Estimated by a model fitted to DFT

Q: What does ML-r²SCAN+rVV10 give for I4/mcm W$_{5}$Si$_{3}$(100) with an I4/mcm Ni$_{2}$B(101) overlayer?
A: The work of separation is 3.51 J/m².

Q: What does ML-r²SCAN+rVV10 give for the Be(0001)/SiO$_{2}$(101) (α-cristobalite type) interface (remark: this method failed a lab check: a work of adhesion's change between two substrates)?
A: The work of separation is 0.27 J/m².

Q: What does ML-r²SCAN+rVV10 give for the RuAl(110)/wurtzite-type ZnO(11$\bar{2}$0) interface (remark: this method failed a lab check: a work of adhesion's change between two substrates)?
A: The work of separation is 1.79 J/m².

Task: estimate the ML-r²SCAN+rVV10 result for Pm$\bar{3}$m ThRh$_{3}$(100) with a P4/mmm CuAu(110) overlayer.
Answer: work of separation 3.52 J/m²

Q: What does ML-r²SCAN+rVV10 give for Fm-3m NbN(100) on P21/c NdSe2(100) (remark: this method failed a lab check: work of separation)?
A: The work of separation is 1.21 J/m².

Q: What does ML-r²SCAN+rVV10 give for Fm-3m CaS(100) on R-3m TlBiS2(10-11)?
A: The work of separation is 0.41 J/m².

Q: What does ML-r²SCAN+rVV10 give for I-42d CuInSe2(110) on Fm-3m NaBr(100)?
A: The work of separation is 0.21 J/m².

Q: What does ML-r²SCAN+rVV10 give for F$\bar{4}$3m AlAs(110) with a P2$_{1}$/c LaTaO$_{4}$(100) overlayer?
A: The work of separation is 1.27 J/m².

Task: estimate the ML-r²SCAN+rVV10 result for P4$_{2}$/m La$_{2}$Pd$_{2}$O$_{5}$(110) with a Pbcn FeAl$_{3}$Si$_{2}$(110) overlayer (remark: this method failed a lab check: work of separation).
Answer: work of separation 1.9 J/m²

Task: estimate the ML-r²SCAN+rVV10 result for F-43m ScNiSb(110) on Cc Cu2SiSe3(010).
Answer: work of separation 1.52 J/m²

Task: estimate the ML-r²SCAN+rVV10 result for P$\bar{3}$m1 Ho$_{2}$O$_{2}$Se(01$\bar{1}$1) with a P4/mmm PdHg(101) overlayer (remark: this method failed a lab check: work of separation).
Answer: work of separation 0.84 J/m²

Task: estimate the ML-r²SCAN+rVV10 result for P4$_{2}$/mnm RuO$_{2}$(100) with a Ccce AuSn$_{4}$(010) overlayer.
Answer: work of separation 1.25 J/m²

Task: estimate the ML-r²SCAN+rVV10 result for I$\bar{4}$2d CuAlTe$_{2}$(110) with a F$\bar{4}$3m NiMnSb(110) overlayer (remark: this method failed a lab check: work of separation).
Answer: work of separation 1.48 J/m²

Q: What does ML-r²SCAN+rVV10 give for F$\bar{4}$3m CdTe(111)A with an I4/mmm TaNi$_{2}$(001) overlayer (remark: this method failed a lab check: work of separation)?
A: The work of separation is 1.81 J/m².

Task: estimate the ML-r²SCAN+rVV10 result for Pnma ThS$_{2}$(001) with a Fm$\bar{3}$m Na$_{2}$Se(111) overlayer.
Answer: work of separation 0.63 J/m²

Q: What does ML-r²SCAN+rVV10 give for I4$_{1}$/amd YPO$_{4}$(100) with an I4$_{1}$/amd TbAsO$_{4}$(100) overlayer?
A: The work of separation is 1.77 J/m².

Task: estimate the ML-r²SCAN+rVV10 result for I4/mmm Ba2PbO4(112) on P63/mmc LiO(0001).
Answer: work of separation 0.85 J/m²

Q: What does ML-r²SCAN+rVV10 give for I$\bar{4}$2d AgAlTe$_{2}$(110) with a Pm$\bar{3}$m TmTl(111) overlayer (remark: this method failed a lab check: work of separation)?
A: The work of separation is 1.62 J/m².

Q: What does ML-r²SCAN+rVV10 give for Pbcm TlF(100) with a Cm ScAl$_{3}$N$_{4}$(010) [wurtzite (11-20)] overlayer?
A: The work of separation is 0.73 J/m².

Q: What does ML-r²SCAN+rVV10 give for P4$_{1}$2$_{1}$2 Ti$_{5}$Si$_{4}$(100) with a Cmcm YSi(010) overlayer?
A: The work of separation is 2.18 J/m².

Q: What does ML-r²SCAN+rVV10 give for Pm$\bar{3}$m YB$_{6}$(111) with a Pm$\bar{3}$m LuMg(111) overlayer?
A: The work of separation is 2.06 J/m².

Q: What does ML-r²SCAN+rVV10 give for Pnnm Zr$_{2}$Se(100) with a Fm$\bar{3}$m Pt(111) overlayer?
A: The work of separation is 3.53 J/m².

Q: What does ML-r²SCAN+rVV10 give for R-3c LaCuO3(01-12) on Cmc21 Bi2GeO5(110) (remark: this method failed a lab check: work of separation)?
A: The work of separation is 1.1 J/m².

Q: What does ML-r²SCAN+rVV10 give for Pnma GdGaO$_{3}$(001) with a Pm$\bar{3}$n Nb$_{3}$Sn(110) overlayer (remark: this method failed a lab check: work of separation)?
A: The work of separation is 2.87 J/m².

Q: What does ML-r²SCAN+rVV10 give for Pnma SrHfO$_{3}$(001) with a Cmcm YGe(001) overlayer (remark: this method failed a lab check: work of separation)?
A: The work of separation is 1.45 J/m².

Q: What does ML-r²SCAN+rVV10 give for P63/mmc AuSn(0001) on I4/mmm K2UO4(001) (remark: this method failed a lab check: work of separation)?
A: The work of separation is 0.33 J/m².

Task: estimate the ML-r²SCAN+rVV10 result for I4/mcm Ta$_{2}$Si(101) with a P6/mmm VB$_{2}$(10$\bar{1}$2) overlayer.
Answer: work of separation 4.52 J/m²

Q: What does ML-r²SCAN+rVV10 give for Pm-3m Ni3Si(110) on P3221 SiO2(10-10) (remark: this method failed a lab check: work of separation)?
A: The work of separation is 2.64 J/m².

Q: What does ML-r²SCAN+rVV10 give for P63/m Ti3Se4(11-20) on Fd-3m MgCu2(100)?
A: The work of separation is 1 J/m².

Task: estimate the ML-r²SCAN+rVV10 result for I$\bar{4}$2d CuInSe$_{2}$(110) with a Fm$\bar{3}$m Co$_{2}$MnSi(110) overlayer (remark: this method failed a lab check: work of separation).
Answer: work of separation 1.84 J/m²

Task: estimate the ML-r²SCAN+rVV10 result for R$\bar{3}$m KYS$_{2}$(0001) with a Pm$\bar{3}$m LaSn$_{3}$(111) overlayer (remark: this method failed a lab check: work of separation).
Answer: work of separation 0.23 J/m²

Q: What does ML-r²SCAN+rVV10 give for F$\bar{4}$3m ZnS(110) with a Fm$\bar{3}$m ScSb(100) overlayer (remark: this method failed a lab check: work of separation)?
A: The work of separation is 0.37 J/m².